# Estimates from a network trained on simulations

ML-r2SCAN gives HfTi3AlCu5Si (P4/nmm) an electronic DOS at the Fermi energy of 0.427 per eV per atom. ML-r2SCAN gives Nb6 Rh1 V1 (Pm-3) an electronic DOS at the Fermi energy of 0.90 per eV per atom. ML-r2SCAN predicts that In4 Se2 Sr1 Y1 (Amm2) has an electronic DOS at the Fermi energy of 0.305 per eV per atom. ML-r²SCAN+rVV10 predicts that Ca1 Fe1 Ga1 Sr1 (R3m) has an electronic DOS at the Fermi energy of 0.73 per eV per atom.